Values estimated by a neural network for known or invented materials (not first-principles results)

Q: What does ML-DFT (r2SCAN) give for Ag<sub>2</sub>SnSiTe<sub>2</sub>Se<sub>2</sub> (C2) (temperature: 300)?
A: The mean lattice thermal conductivity with one isotope of each element at 300 K by the Boltzmann equation in r2SCAN is 0.42 W/(m K).

Task: estimate the ML-DFT (r2SCAN) result for Sr<sub>3</sub>ZnSb<sub>2</sub>O<sub>9</sub> (P-3m1) (remark: without LO-TO splitting).
Answer: top optical phonon 793 cm-1

Task: estimate the ML-DFT (r2SCAN) result for HfSn<sub>2</sub>Nb(210) surface (Fm-3m).
Answer: surface energy 0.86 J/m2

Task: estimate the ML-r²SCAN+rVV10 result for the (310) surface of Si21Ge2Sb15Se24 (Pm-3m).
Answer: surface energy 0.44 J/m2

Q: What does ML-PBE0 give for SrIn<sub>2</sub>Si<sub>3</sub>Sn<sub>4</sub>O<sub>18</sub> (R-3)?
A: The electronic permittivity is 3.20.

Task: estimate the ML-DFT (r2SCAN) result for CoSc<sub>2</sub>P<sub>6</sub> (P-31m).
Answer: shear modulus 78 GPa

Q: What does ML-r²SCAN+rVV10 give for SnSb<sub>3</sub> (Im-3m)?
A: The shear modulus is 29.3 GPa.

Task: estimate the ML-DFT (r2SCAN) result for the neutral nitrogen vacancy in Hf<sub>6</sub>C<sub>5</sub>N (C2/m) (N-rich).
Answer: defect formation energy 3.74 eV